Estimated by a model fitted to DFT

surrogate HSE06 predicts that Hf on Zr's site next to interstitial H in HfZrO4 (space group Pc) (an ordered alloy) has a binding energy for all-neutral constituents of 0.12 eV.
ML-estimated HSE06 gives barium replacing an indium atom next to copper substituting for indium in bixbyite In2O3 a binding energy with the Fermi level at the host's own trapped hole's level of 0.82 eV.
estimated HSE06 gives a complex of Ga in place of one Si atom and a vacant Si site in β-Si3N4 a fixed-charge binding energy (q = -5) of -1.81 eV.
ML-estimated HSE06 predicts that a S_N substitution beside an Al atom occupying a B site in h-BN (space group P63/mmc) has a binding energy of the +1 complex of 0.18 eV.
ML-HSE06 gives Be on Si's site next to S on O's site in α-quartz SiO2 a binding energy (attraction positive) for Be_Si(-1) + S_O(0) → Be_Si–S_O(-1) of 2.33 eV.
surrogate HSE06 predicts that a vacancy of O next to interstitial Li in β-Ga2O3 has a binding energy of the pair in charge state +1 of 0.17 eV.
estimated HSE06 gives substitutional Mn on the Al sublattice next to Se substituting for N in wurtzite AlN a neutral binding energy of 4.11 eV.
ML-HSE06 predicts that the P_Ge-S_Ge complex in germanium has a complex binding energy, P_Ge(+1) + S_Ge(0) → P_Ge–S_Ge(+1) of 0.92 eV.
ML-estimated HSE06 gives a complex of substitutional Mn on the La sublattice and substitutional Si on the Al sublattice in rhombohedral LaAlO3 (space group R-3c) a binding energy associated with Mn_La(-1) + Si_Al(+1) → Mn_La–Si_Al(0) of 0.21 eV.
ML-HSE06 gives the 1NN complex of C substituting for O with a single O atom replacing La in A-type La2O3 a stabilization energy of the pair in C_O(+2) + O_La(-1) → C_O–O_La(+1) of 5.06 eV.
ML-predicted HSE06 predicts that the As_N-F_i complex in wurtzite GaN has a binding energy of the +3 complex of 1.68 eV.
ML-predicted HSE06 predicts that Ga on O's site next to interstitial Cu in corundum (Al2O3) has a pair binding energy at total charge +1 of 1.09 eV.